Machine-learning estimates, not calculations

ML-r2SCAN+rVV10 gives the LiI(100)/ZnSnSb<sub>2</sub>(100) interface a work per unit area to separate the interface into two free surfaces of 0.16 J m-2.

ML-r2SCAN+rVV10 gives the MnAl(001)/tetragonal HfO<sub>2</sub>(001) interface (remark: this method failed a lab check: work of separation) a work per unit area to separate the interface into two free surfaces of 1.62 J m-2.

ML-r2SCAN+rVV10 gives Fm-3m NdS(100) on Fm-3m Ag(100) a work per unit area to separate the interface into two free surfaces of 1.29 J m-2.

ML-r2SCAN+rVV10 predicts that the TlSbTe<sub>2</sub>(0001)/SbI<sub>3</sub>(0001) interface has a work per unit area to separate the interface into two free surfaces of 0.25 J m-2.

ML-r2SCAN+rVV10 predicts that the Y<sub>2</sub>Ti<sub>2</sub>O<sub>7</sub>(100)/AgScO<sub>2</sub>(01-12) interface has a work per unit area to separate the interface into two free surfaces of 0.93 J m-2.

ML-r2SCAN+rVV10 gives the ScSb(100)/ScGe<sub>2</sub>(010) interface a work per unit area to separate the interface into two free surfaces of 1.44 J m-2.

ML-r2SCAN+rVV10 predicts that P21/m TaS3(10-2) on Fm-3m Co2FeAl(111) has a work per unit area to separate the interface into two free surfaces of 2.25 J m-2.

ML-r2SCAN+rVV10 gives P42/mnm MoO2(100) on Amm2 BaTiO3(100) (remark: this method failed a lab check: work of separation) a work per unit area to separate the interface into two free surfaces of 1.03 J m-2.

ML-r2SCAN+rVV10 predicts that Fd-3m SrPd2(100) on P63/mcm Hf5Al3N(10-10) has a work per unit area to separate the interface into two free surfaces of 2.94 J m-2.

ML-r2SCAN+rVV10 gives the VFeSb(110)/tetragonal PbTiO<sub>3</sub>(100) interface a work per unit area to separate the interface into two free surfaces of 1.61 J m-2.

ML-r2SCAN+rVV10 gives Pm-3m MgPd(100) on Pm-3m NiAl(110) a work per unit area to separate the interface into two free surfaces of 3.16 J m-2.

ML-r2SCAN+rVV10 predicts that NiAl(110) on B-ended MgB2(10−14) (aluminium diboride structure) (remark: this method has passed no lab check, and failed one on pairs that react) has a reversible work per unit area to separate the interface into two free surfaces of 2.16 J m-2.

ML-r2SCAN+rVV10 gives Fm-3m PaAs(100) on P-6m2 WC(11-20) a work per unit area to separate the interface into two free surfaces of 3.28 J m-2.

ML-r2SCAN+rVV10 gives a film of Mg(0001) on CaTiO<sub>3</sub>(001) (orthorhombic perovskite type) (remark: this method failed a lab check: a work of adhesion's change between two substrates) a reversible work per unit area to separate the interface into two free surfaces of 0.9 J m-2.

ML-r2SCAN+rVV10 predicts that P63/mmc Ta2GaC(0001) on Pnma LaCrO3(001) (remark: this method failed a lab check: work of separation) has a work per unit area to separate the interface into two free surfaces of 3.17 J m-2.

ML-r2SCAN+rVV10 gives the Pd(100)/Ti<sub>5</sub>Se<sub>4</sub>(110) interface a work per unit area to separate the interface into two free surfaces of 2.47 J m-2.

ML-r2SCAN+rVV10 gives the YCo<sub>5</sub>(0001)/Zr<sub>5</sub>Al<sub>3</sub>C(0001) interface a work per unit area to separate the interface into two free surfaces of 4.35 J m-2.

ML-r2SCAN+rVV10 gives the LaPd<sub>3</sub>(111)/Pt<sub>2</sub>Ge<sub>3</sub>(100) interface a work per unit area to separate the interface into two free surfaces of 2.63 J m-2.

ML-r2SCAN+rVV10 predicts that P-6m2 MoP(0001) on Cmc21 Mg2PN3(100) (remark: this method failed a lab check: work of separation) has a work per unit area to separate the interface into two free surfaces of 1.97 J m-2.

ML-r2SCAN+rVV10 gives Pm-3m TmMg(110) on P-6m2 NbN(10-10) a work per unit area to separate the interface into two free surfaces of 3.26 J m-2.

ML-r2SCAN+rVV10 predicts that the Ga(111)/TiGe<sub>2</sub>(111) interface has a work per unit area to separate the interface into two free surfaces of 1.58 J m-2.

ML-r2SCAN+rVV10 predicts that the Na(100)/Ba<sub>2</sub>ZnO<sub>3</sub>(001) interface (remark: this method failed a lab check: work of separation) has a work per unit area to separate the interface into two free surfaces of 0.59 J m-2.

ML-r2SCAN+rVV10 gives the tetragonal GeO<sub>2</sub>(110)/SrS(100) interface a work per unit area to separate the interface into two free surfaces of 0.74 J m-2.

ML-r2SCAN+rVV10 gives the B<sub>13</sub>C<sub>2</sub>(01-12)/ThRh<sub>3</sub>(111) interface a work per unit area to separate the interface into two free surfaces of 4.39 J m-2.